Output of a DFT surrogate (not calculations):

formula, symmetry, system, method, IP [eV]
tetragonal GdBi2O4F(102) surface, "P4/mmm, no. 123", from the bulk band edges, ML-HSE, 6.08
rhombohedral KLuS2(0001) surface, "R-3m, no. 166", from the bulk band edges, ML-r²SCAN, 1.91
trigonal Sr2TeAt2(01-12) surface, "P-3m1, no. 164", from the bulk band edges, ML-HSE, 5.47
monoclinic KMn3AlO8(010) surface, "Cm, no. 8", from the bulk band edges, ML-r2SCAN+U, 6.48
rhombohedral LaZnPO(10-14) surface, "R-3m, no. 166", from the bulk band edges, ML-r²SCAN, 4.08
GaGeO3, P-31m, "(11-22) surface, from the bulk band edges", ML-r2SCAN+rVV10, 7.02
Ba3MgO4, R-3c, "(0001) surface, from the bulk band edges", ML-r2SCAN+U, 3.07
monoclinic Cs2NaHfO4(10-1) surface, "P21/m, no. 11", from the bulk band edges, ML-r2SCAN+U, 4.09
ZnCr2GeO6, R3, "(10-17) surface, from the bulk band edges", ML-r2SCAN+U, 6.66
K22CaH3I6Br15, P-4m2, "(112) surface, from the bulk band edges", ML-r2SCAN+rVV10, 4.85
tetragonal SnTiO4(100) surface, "I41md, no. 109", from the bulk band edges, ML-r²SCAN, 7.81
monoclinic Ca2V2O7(010) surface, "C2/m, no. 12", from the bulk band edges, ML-HSE, 6.84
K2C2O4, Pbam, "(211) surface, from the bulk band edges", ML-HSE, 6.42
triclinic ordered Sb2Se2.25Te0.75(01-1) surface, "P-1, no. 2", from the bulk band edges, ML-r2SCAN+rVV10, 5.25
tetragonal CsClF2(112) surface, "I4/mcm, no. 140", from the bulk band edges, ML-HSE, 7.44
tetragonal CsK2PdF5(201) surface, "P4/mbm, no. 127", from the bulk band edges, ML-HSE, 7.00
Sc2Ti2O7, Fd-3m, "(100) surface, from the bulk band edges", ML-r²SCAN, 6.87
monoclinic Ba2FeTaO6(100) surface, "Pm, no. 6", from the bulk band edges, ML-HSE, 5.08
monoclinic K2NaTlO3(100) surface, "P21/c, no. 14", from the bulk band edges, ML-HSE, 4.28
Ti3Sn2GeS9, I-42d, "(102) surface, from the bulk band edges", ML-r2SCAN+rVV10, 5.34
monoclinic Ra3Nb4O13(113) surface, "C2/c, no. 15", from the bulk band edges, ML-HSE, 7.45
monoclinic Al2GeSe4(201) surface, "C2/m, no. 12", from the bulk band edges, ML-r2SCAN+rVV10, 5.09
tetragonal Sr2ZnSi2O7(001) surface, "P-421m, no. 113", from the bulk band edges, ML-HSE, 3.90
orthorhombic CeAlTe3(001) surface, "Pnma, no. 62", from the bulk band edges, ML-HSE, 5.27